Estimates for ideal, clean interfaces

Calculations on lead(110) [Fm3̄m] on top of niobium nitride (101̄2) [P6̄m2] with surrogate r2SCAN+rVV10 yield a work of separation of 2.37 J/m².

Calculations on chromium tetraboride (001) [Pnnm] on top of PtTe(0001) [R3̄m] with surrogate r2SCAN+rVV10 yield a work of separation of 1.54 J/m².